Values estimated by a neural network for possibly hypothetical materials (not first-principles results).

Compound & Symmetry & Theory & Incompressibility [GPa] \\
\hline
InGaF6 & P-31c & ML-r²SCAN & 39 \\